Surrogate-model predictions for known or invented materials (not calculations):

Compound	Functional	Remark	ρ [g cm⁻³]
amorphous zirconium niobium hafnium oxide (Nb/(Zr+Nb+Hf) = 0.26, Hf/(Zr+Nb+Hf) = 0.05)	ML-r²SCAN+rVV10	a learned potential made the glass	5.51
amorphous Sb-Te-Si (35 at.% Te and 11 at.% Si, balance Sb)	ML-r²SCAN+rVV10	a learned potential made the glass	5.63
amorphous zirconium gallium silicon oxide (Ga/(Zr+Ga+Si) = 0.22, Si/(Zr+Ga+Si) = 0.1)	ML-r²SCAN+rVV10	a learned potential made the glass	5.11
amorphous tantalum titanium hafnium oxide (Ti/(Ta+Ti+Hf) = 0.28, Hf/(Ta+Ti+Hf) = 0.2)	ML-r²SCAN+rVV10	a learned potential made the glass	7.10
amorphous Se-Ga-Al (24 at.% Ga and 6 at.% Al, balance Se)	ML-r²SCAN+rVV10	a learned potential made the glass	4.45
amorphous Te25Si7S68	ML-r²SCAN+rVV10	a learned potential made the glass	3.18
amorphous Te-Sb-Hf (26 at.% Sb and 18 at.% Hf, balance Te)	ML-r²SCAN+rVV10	a learned potential made the glass	6.62
amorphous Al-Ga-O (cation ratio Al:Ga = 75:25)	ML-r²SCAN+rVV10	a learned potential made the glass	3.71
amorphous Zr56Si27Ta11Ni6 oxide	ML-r²SCAN+rVV10	a learned potential made the glass	4.93
amorphous Fe82Si7Ti4Ta7	ML-r2SCAN	a learned potential made the glass	8.26
amorphous Si75La13B12 oxynitride with 55% N	ML-r²SCAN+rVV10	a learned potential made the glass	3.31
amorphous As40Zr18Se42	ML-r²SCAN+rVV10	a learned potential made the glass	4.81
Al-Co-B-W glass (34 at.% Co, 18 at.% B and 13 at.% W, balance Al)	ML-r2SCAN	a learned potential made the glass	7.83
amorphous Sc52Sr31Co17	ML-r2SCAN	a learned potential made the glass	3.30
amorphous Fe-B-P (36 at.% B and 5 at.% P, balance Fe)	ML-r2SCAN	a learned potential made the glass	6.81
amorphous tin aluminum indium zinc oxide (Sn0.81Al0.08In0.07Zn0.04O1.885)	ML-r²SCAN+rVV10	a learned potential made the glass	6.40
Mo-W-Al glass (19 at.% W and 9 at.% Al, balance Mo)	ML-r2SCAN	a learned potential made the glass	11.02
amorphous TiAlON (19.5 at.% Ti, 18.8 at.% Al, 50.6 at.% O and 11.1 at.% N)	ML-r²SCAN+rVV10	a learned potential made the glass	3.66
amorphous tin zinc indium gallium oxide (Zn/(Sn+Zn+In+Ga) = 0.27, In/(Sn+Zn+In+Ga) = 0.13, Ga/(Sn+Zn+In+Ga) = 0.05)	ML-r²SCAN+rVV10	a learned potential made the glass	6.41
amorphous Sr51Hf27Al14Si8 oxynitride with 25% N	ML-r²SCAN+rVV10	a learned potential made the glass	5.53
amorphous Co28B36Fe30Mo6	ML-r2SCAN	a learned potential made the glass	7.60
amorphous gallium tin hafnium oxide (Sn/(Ga+Sn+Hf) = 0.29, Hf/(Ga+Sn+Hf) = 0.15)	ML-r²SCAN+rVV10	a learned potential made the glass	6.44
amorphous SeS3	ML-r²SCAN+rVV10	a learned potential made the glass	2.58
amorphous aluminum lanthanum zirconium titanium oxide (La/(Al+La+Zr+Ti) = 0.35, Zr/(Al+La+Zr+Ti) = 0.13, Ti/(Al+La+Zr+Ti) = 0.12)	ML-r²SCAN+rVV10	a learned potential made the glass	4.85
Mg-Fe-B-Nb glass (28 at.% Fe, 23 at.% B and 12 at.% Nb, balance Mg)	ML-r2SCAN	a learned potential made the glass	4.32
amorphous HfSrON (25.1 at.% Hf, 13.5 at.% Sr, 57.2 at.% O and 4.3 at.% N)	ML-r²SCAN+rVV10	a learned potential made the glass	7.57
amorphous Si51N49 oxide	ML-r²SCAN+rVV10	a learned potential made the glass	2.79
amorphous silicon aluminum calcium oxide (Al/(Si+Al+Ca) = 0.38, Ca/(Si+Al+Ca) = 0.1)	ML-r²SCAN+rVV10	a learned potential made the glass	2.56
Fe-P-Co glass (17 at.% P and 14 at.% Co, balance Fe)	ML-r2SCAN	a learned potential made the glass	7.37
amorphous tin silicon zinc oxide (Si/(Sn+Si+Zn) = 0.27, Zn/(Sn+Si+Zn) = 0.25)	ML-r²SCAN+rVV10	a learned potential made the glass	5.18
amorphous SiAlON (25.6 at.% Si, 17.8 at.% Al, 13.6 at.% O and 43 at.% N)	ML-r²SCAN+rVV10	a learned potential made the glass	3.04
amorphous bismuth silicon oxide (Bi0.76Si0.24O1.62)	ML-r²SCAN+rVV10	a learned potential made the glass	7.40